Learned estimates of DFT results for known or invented materials (not first-principles results).

When the (001) surface of Fe2CoGe (Pm) is calculated with ML-RPBE, the ΔE_O (RPBE) is 0.1 eV.
When Mo48Co36Zr16 metallic glass is calculated with ML-r²SCAN (remark: a learned potential made the glass), the density is 9.0 g/cm3.
When the TiCr2–O-terminated diamond(110) interface is calculated with ML-r²SCAN with HSE06 band edges (remark: this method failed a lab check), the Schottky barrier to the conduction band is 3.1 eV.
When KBa2P5 (I4122) is calculated with ML-r²SCAN+rVV10 (remark: without LO-TO splitting), the highest optical phonon frequency at Γ is 446 cm-1.
When the Fm-3m Pt(111)/P2_12_12 As2SO6(001) interface is calculated with ML-r²SCAN+rVV10 (remark: this method failed a lab check), the work of separation W_sep is 0.5 J m⁻².
When Mg vacancy diffusion in MgZn2BeS4 (Pc, #7) (ion charge: 1, path: the easiest) is calculated with ML-HSE06 on a learned potential's paths, the migration barrier is 0.9 eV.
We ran ML-r²SCAN on Sr4P3VGd12 (I4/mcm, #140) and found that its shear elastic modulus is 23 GPa.
We ran ML-r²SCAN+rVV10 on amorphous 62.1SrO-22.8Ta2O5-11Y2O3-4.1Al2O3 (mol%) (remark: a learned potential made the glass) and found that its energy of formation is -3.3 eV per atom.